# Learned estimates of DFT results for real and hypothetical materials (not first-principles results)

Compound, Method, Remark, Separation work [J m-2]
rhombohedral NiS(11-20)/tetragonal HfSiO4(100), ML-r2SCAN+rVV10, this method failed a lab check, 0.57
cubic Pr2O3(110)/cubic ScNiSb(110), ML-r2SCAN+rVV10, this method failed a lab check, 1.42
tetragonal HfGeO4(001)/trigonal GeO2(10-11), ML-r2SCAN+rVV10, this method failed a lab check, 1.53
cubic TiPtGe(110)/cubic K2S(110), ML-r2SCAN+rVV10, this method failed a lab check, 1.33
hexagonal NbAu2(11-20)/cubic KCl(100), ML-r2SCAN+rVV10, this method failed a lab check, 0.53
"Pm-3m TiIr3(100) on P-3c1 Mg4Nb2O9(0001), fit 2", ML-r2SCAN+rVV10, this method failed a lab check, 1.44
rhombohedral RbLaSe2(0001)/cubic PrPt2(111), ML-r2SCAN+rVV10, this method failed a lab check, 0.57
cubic NbRuSb(110)/orthorhombic P(010), ML-r2SCAN+rVV10, this method failed a lab check, 1.55
cubic MgS(100)/tetragonal Co2B(211), ML-r2SCAN+rVV10, this method failed a lab check, 1.42
hexagonal Tl(10-10)/tetragonal Zr2Si(101), ML-r2SCAN+rVV10, this method failed a lab check, 1.84
cubic BaF2(111)/cubic YPd3(111), ML-r2SCAN+rVV10, this method failed a lab check, 1.05
monoclinic TaSb2(10-1)/cubic Cr3Si(111), ML-r2SCAN+rVV10, this method failed a lab check, 2.67
"cubic TmNiSb(110)/tetragonal BaTiO3(100), fit 2", ML-r2SCAN+rVV10, this method failed a lab check, 1.66
orthorhombic Sr3SiO(010)/cubic Si(111), ML-r2SCAN+rVV10, this method failed a lab check, 2.05
"cubic ZnTe(110)/cubic LiH(100), fit 2", ML-r2SCAN+rVV10, this method failed a lab check, 0.19
tetragonal CdZnTe2(100) [zincblende (110)]/monoclinic ZrTe3(001), ML-r2SCAN+rVV10, this method failed a lab check, 0.22